Surrogate-model predictions

According to estimated r2SCAN+rVV10, P2/c MgWO4(110) covered by Fd-3m YNi2(110) (remark: this method failed a lab check: work of separation) has a work of separation of 2.51 J/m².
According to estimated r2SCAN+rVV10, Al3Sc(111) on TiO2(001) (anatase structure) (remark: this method failed a lab check: a work of adhesion's change between two substrates) has a work of separation of 1.57 J/m².